Estimates for ideal, clean interfaces

{"formula": "I-42m V3S(110) on Imm2 SrSi6N8(100)", "xc": "surrogate r²SCAN+rVV10", "remark": "this method failed a lab check: work of separation", "ideal work of separation [J/m²]": 2.55}
{"formula": "Fm-3m YP(100) on Pm-3n W(110)", "xc": "surrogate r²SCAN+rVV10", "ideal work of separation [J/m²]": 2.7}
{"formula": "tetragonal MoO2(101) grown on cubic PrB6(111)", "xc": "surrogate r²SCAN+rVV10", "ideal work of separation [J/m²]": 2.12}
{"formula": "C49 ZrSi2(021) grown on cubic Si(110)", "xc": "surrogate r²SCAN+rVV10", "remark": "this method failed a lab check: work of separation", "ideal work of separation [J/m²]": 2.34}
{"formula": "MgCu2-type HfMo2(110) grown on body-centered cubic W(100)", "xc": "surrogate r²SCAN+rVV10", "ideal work of separation [J/m²]": 5.81}
{"formula": "P-31m Ta2N(0001) on Fm-3m VH2(111)", "xc": "surrogate r²SCAN+rVV10", "ideal work of separation [J/m²]": 5.04}
{"formula": "hexagonal WC(10-10) grown on cubic CuI(111)A", "xc": "surrogate r²SCAN+rVV10", "remark": "this method failed a lab check: work of separation", "ideal work of separation [J/m²]": 1.2}
{"formula": "CsCl-type ErMg(111) grown on orthorhombic Ca2Sn(100)", "xc": "surrogate r²SCAN+rVV10", "remark": "this method failed a lab check: work of separation", "ideal work of separation [J/m²]": 1.47}
{"formula": "cubic ScAl3(100) grown on β-ThCl4(001)", "xc": "surrogate r²SCAN+rVV10", "remark": "this method failed a lab check: work of separation", "ideal work of separation [J/m²]": 0.63}
{"formula": "P-421m BaSe3(001) on F-43m BN(110)", "xc": "surrogate r²SCAN+rVV10", "ideal work of separation [J/m²]": 0.31}
{"formula": "F-43m TiPtSn(110) on Fd-3m C(110)", "xc": "surrogate r²SCAN+rVV10", "ideal work of separation [J/m²]": 3.75}
{"formula": "orthorhombic perovskite NdScO3(001) grown on cubic MgAl2O4(110)", "xc": "surrogate r²SCAN+rVV10", "ideal work of separation [J/m²]": 2.8}